Output of a DFT surrogate for real and hypothetical materials.

Calculations on Sc₂PdSi₃ [#8] with ML-r²SCAN yield a DOS at E_F with SOC of 0.491 per eV per atom.
Calculations on Mg₄Pt₃ [#166] with ML-r²SCAN yield a DOS at E_F with SOC of 0.313 per eV per atom.
Calculations on SrPtY₂ [#63] with ML-r²SCAN yield a DOS at E_F with SOC of 0.87 per eV per atom.
Calculations on Eu₂ZrCo₂PtC₂ [#160] with ML-r²SCAN yield a DOS at E_F with SOC of 0.83 per eV per atom.